Ca3ZnO4 (No. 139); ML-r2SCAN; static dielectric constant: 29.9
Li16Ge8Se3S21 (No. 63); ML-r2SCAN; mean linear thermal expansion at 300 K: 18.2 ppm/K
Co2GaB (No. 12), neutral boron monovacancy, B-rich growth conditions; ML-r2SCAN; formation energy: 0.85 eV
YCrTiO6 (No. 9); ML-r2SCAN+U; formation energy: -2.90 eV/atom
Ba2Bi2O7 (No. 74); ML-r2SCAN; hole mass: 2.71 m_e
CdZn3S4 (I-42m); ML-r2SCAN; estimated band gap: 2.31 eV
ScAsSe3 (No. 62); ML-r2SCAN and r2SCAN+rVV10; static dielectric constant: 19.3
SiGeWO6 (No. 100); ML-DD-r2SCANH with spin-orbit coupling; estimated band gap: 2.45 eV
K3N3Ti4P2O18 (P1); ML-r2SCAN, with HSE06's ε∞; static dielectric constant: 12.5
potassium metathiosilicate (K2SiS3) (No. 36), (111) face; ML-r2SCAN+rVV10; surface energy: 0.32 J/m2
W2O3(PO4)2 (Pnma), Sb on W's site; ML-HSE06 (remark: further charges may be stable); transition level above valence band (+1/0): 1.51 eV
Pd2Te3 (No. 38); ML-r2SCAN; plasma energy in r2SCAN: 4.03 eV